At the ML-r2SCAN+rVV10 level, Mg2Ge2NP3 [C2] shows a bulk modulus K of 85 GPa.
According to ML-r2SCAN+D3, amorphous Ga24As23S53 (remark: a learned potential made the glass) has an energy of formation (E_form) of -0.39 eV atom⁻¹.
According to ML-r2SCAN with HSE06 band edges, O-site S in Bi2O3 [P2_1/c] (in the growth limit that most favours this defect) (remark: further charges may be stable) has a formation energy with the Fermi level at midgap of 1.59 eV.
According to ML-r²SCAN, Ir alloyed with Pd (T = 600 K) has a grain-boundary segregation free energy ΔG_seg of -0.34 eV.